Within ML-r2SCAN+U and HSE06, CoFe2Sb2(PO4)6 (R-3) is found to have a static permittivity of 7.8.